Surrogate-model predictions

1. beta-Ga2O3 [C2/m], interstitial N next to interstitial O: estimated DFT-HSE06 binding energy (positive if they attract) (N_i(-1) + O_i(-2) → N_i–O_i(-3)) 0.04 eV
2. wurtzite AlN [P63mc], Fe on Al's site next to Se on N's site: ML-DFT-HSE06 binding energy (positive if they attract) (Fe_Al(+1) + Se_N(+3) → Fe_Al–Se_N(+4)) 0.08 eV
3. diamond cubic Si [Fd-3m], interstitial Si next to interstitial Si: ML-predicted DFT-HSE06 binding energy (positive if they attract) (Si_i(0) + Si_i(0) → Si_i–Si_i(0)) 3.64 eV
4. corundum (Al2O3), Sc-Cd pair (Sc_Al–Cd_Al): ML-predicted DFT-HSE06 binding energy (positive if they attract) (Cd_Al(0) + Sc_Al(0) → Cd_Al–Sc_Al(0)) 0.22 eV
5. ordered Hf0.5Zr0.5O2 [Pc], vacancy-Mg pair (V_Zr–Mg_Zr), ordered alloy structure: surrogate DFT-HSE06 binding energy (positive if they attract) (Mg_Zr(-2) + v_Zr(0) → Mg_Zr–v_Zr(-2)) 0.79 eV
6. m-HfO2, F-Cu pair (F_i–Cu_i): estimated DFT-HSE06 binding energy (positive if they attract) (between neutral defects) 4.36 eV
7. h-BN, Mg-La pair (Mg_B–La_B): ML-estimated DFT-HSE06 binding energy (positive if they attract) (La_B(0) + Mg_B(0) → La_B–Mg_B(0)) 1.58 eV
8. 4H-SiC [P63mc], Al on Si's site next to Al on Si's site: ML-DFT-HSE06 binding energy (positive if they attract) (Al_Si(0) + Al_Si(0) → Al_Si–Al_Si(0)) 0.23 eV
9. c-In2O3, Li-Ca pair (Li_In–Ca_In): ML-estimated DFT-HSE06 binding energy (positive if they attract) (Ca_In(0) + Li_In(+1) → Ca_In–Li_In(+1)) 1.4 eV
10. GaN (gallium nitride), F-vacancy pair (F_i–V_N): estimated DFT-HSE06 binding energy (positive if they attract) (Fermi level at the conduction band's bottom) 1.6 eV
11. low quartz (SiO2), Li-Ga pair (Li_Si–Ga_Si): ML-estimated DFT-HSE06 binding energy (positive if they attract) (Ga_Si(-1) + Li_Si(0) → Ga_Si–Li_Si(-1)) 1.31 eV